Calculated results with some random noise added

| compound | space group | system | functional | remark | result |
|---|---|---|---|---|---|
| LiTaO3 | - | Zn(i), q = +2, rhombohedral | approximate r2SCAN | - | migration barrier (within the (0 0 1) plane) 1.97 eV |
| WSe2 | P63/mmc | He atom at an interstitial site in charge state 0, bulk 2H | approximate r2SCAN | - | migration barrier (within the (0 0 1) plane) 0.85 eV |
| zinc-blende GaP | - | interstitial C in the 0 charge state | approximate r2SCAN | - | rate-limiting migration barrier (in all three dimensions) 0.85 eV |
| bixbyite Sc2O3 | - | +1 state of Sb in interstitial configuration | approximate r2SCAN | - | rate-limiting migration barrier (in all three dimensions) 2.41 eV |
| Y2O3 | Ia-3 | migration of interstitial boron, bixbyite, charge +3 | approximate r2SCAN | - | kinetic barrier to long-range diffusion (in all three dimensions) 2.26 eV |
| ZnSe | F-43m | In(Zn) diffusing via V(Zn) in charge state -1, zinc-blende | approximate r2SCAN | - | diffusion barrier (in all three dimensions) 1.14 eV |
| bcc Mo | - | Ta_Mo-V_Mo pair | approximate r2SCAN | - | kinetic barrier to long-range diffusion (in all three dimensions) 1.95 eV |
| CaF2 | Fm-3m | Co migration by the interstitial mechanism, fluorite-type, charge +2, unpaired electrons: 3 | approximate r2SCAN | By the program's test, r2SCAN's top is a crossing of two electronic states, and not a smooth saddle | migration barrier (in all three dimensions) 2.68 eV |
| orthorhombic YF3 | - | Li on interstitial sites in charge state +1 | approximate r2SCAN | - | activation energy for migration (along [0 1 0]) 0.95 eV |
| HfO2 | P21/c | C(O) diffusing via V(O) in the 0 charge state, monoclinic | approximate HSE06 | - | diffusion barrier (along [0 1 0]) 2.93 eV |
| ZrN | Fm-3m | vacancy-mediated F diffusion, rock-salt, on N's site, paired with a vacancy of N | approximate r2SCAN | - | migration barrier (in all three dimensions) 2.81 eV |
| C | Fd-3m | 0 state of Cr in interstitial configuration, diamond-cubic | approximate r2SCAN | At the highest saddle the closed shell isn't the lowest electronic state | migration barrier (in all three dimensions) 2.97 eV |
| Ge | Fd-3m | interstitial tungsten diffusion, diamond-cubic, charge 0 | approximate HSE06 | At the highest saddle the closed shell isn't the lowest electronic state; If the spin changes on the way, to 2 unpaired electrons, the barrier in r2SCAN in the smaller cell could be as low as 0.76 eV; If the spin changes on the way, to 4 unpaired electrons, the barrier in r2SCAN in the smaller cell could be as low as 0.84 eV | energy barrier for diffusion (excluding formation) (in all three dimensions) 1.23 eV |
| SiC | - | interstitial Sn atoms carrying total charge +2, 4H | approximate r2SCAN | - | diffusion barrier (within the (0 0 1) plane) 3.68 eV |